Neural-network predictions for real and hypothetical materials (not calculations).

ML-r2SCAN+rVV10 with HSE06 band edges predicts that the MgB₂(0001) [P6/mmm]/Ba₂Bi₂O₅(101̄) [P2₁/c] interface (remark: this method failed a lab check) has a ΦBn of 0.8 eV.